Estimates, from a fitted model

Columns: ML-estimated formation enthalpy [eV/atom]; ML-estimated bulk modulus [GPa]; ML-estimated Debye temperature θ_D [K]
HfAu6 = -0.30 164 177
AsCNaO = -0.68 19.8 226
Ba5Bi3 = -1.05 28.9 140
HgCu = 0.00 92 158
CeRhO3 = -2.49 180 397
Ni4Yb5 = -0.31 60 174
Sc2(GeN2)3 = -0.89 170 609
ZnSi2 = 0.00 80 452
WAl = -0.12 207 399
Ca4Cl6S = -2.63 36.0 293
SrSb = -1.07 38.0 213
Fe1.4Al0.6O3 = -2.22 206 654
SbCa = -1.03 42.0 248
Na13As4N10Cl3 = -0.62 43.3 376
Eu2Br3Cl3 = -2.26 26.4 165
CeGaSICl3 = -1.87 24.0 181